## Cs2CaBeBi2 (P-4m2)
ML-r2SCAN+rVV10 results
conduction-band effective mass: 0.217 m_e

## TaCd2Sb3Ru2O15 (P-1)
ML-DFT-r2SCAN results
formation energy from the elements: -1.60 eV/atom

## V3Bi on amorphous Al2O3
ML-DFT-r2SCAN results
remark: a learned potential made the glass; this method failed a lab check
effective work function: 4.18 eV

## RhIr3P2 (C2/m)
ML-DFT-r2SCAN results
plasma frequency: 4.09 eV

## Zr2V2SnSi (Cmmm)
ML-DFT-r2SCAN results
resistivity ρ at 300 K: 43.6 μΩ-cm

## Ba4Sr2Hf5NiO18 (R-3m), V_O defect
ML-DD-RSH-CAM results
remark: further charges may be stable
trap level E_t − E_v (+/0): 3.05 eV

## SnCuO3 (P6_3/mmc)
ML-DFT (LDA) results
estimated band gap: 0.00 eV

## Sr2CoGa (R3m)
ML-r2SCAN+rVV10 results
bulk elastic modulus: 25.0 GPa